# Values estimated by a neural network for known or invented materials (not first-principles results)

ML-r2SCAN+rVV10 with HSE06 band edges run on monolayer GeS on CoSi2(111) (remark: this method failed a lab check) finished: n-type barrier height = 1.29 eV
ML-HSE run on Bi2GaO18Sn3TaV2 (P6_322) finished: estimated bandgap = 2.95 eV
ML-HSE run on Sn11OsO24 (Pmmm), Sb on Sn's site (remark: further charges may be stable) finished: transition level ε(+/0) measured from the VBM = 1.85 eV
ML-r²SCAN run on KP3Zn4 (Cmcm), (023) surface, from the bulk band edges finished: ionization potential (IP) = 3.84 eV
ML-r²SCAN run on CdGeLi2S4 (I-4), neutral S-site vacancy, in the sulfur-rich limit finished: formation enthalpy = 2.34 eV
ML-GGA-PBEsol run on FeNb8Rh23 (P4/mmm) finished: formation enthalpy = -0.50 eV/atom
ML-r2SCAN+rVV10 run on Cr10Nb3O4Te16 (R-3m) finished: shear modulus of elasticity = 27.7 GPa
ML-r2SCAN+rVV10 run on CaAl4SnSi4O16 (P-3) finished: CBM effective mass = 1.21 mₑ
ML-r²SCAN run on Cs2HgSnTe4 (I-42m) finished: bulk modulus K = 15.4 GPa
ML-r2SCAN+D4 run on Li3P11 (Cm) finished: r2SCAN-BTE orientationally averaged lattice thermal conductivity at 300 K in the isotopically pure limit = 1.82 W m⁻¹ K⁻¹
ML-r²SCAN run on amorphous SiO2/HfO2 interface modified by an oxide layer of 75 at.% Yb and 25 at.% Zr on a cation basis (remark: a learned potential made the glass; this method failed a lab check; the HfO2 is largely crystalline) finished: change in threshold voltage = -0.199 V
ML-HSE06 + SOC run on MgS0.4375Se0.5625–In0.125Ga0.875As0.625Sb0.375 heterointerface on a (001) InP substrate (remark: this method failed a lab check) finished: conduction band discontinuity ΔE_c (positive if higher in In0.125Ga0.875As0.625Sb0.375) = -0.72 eV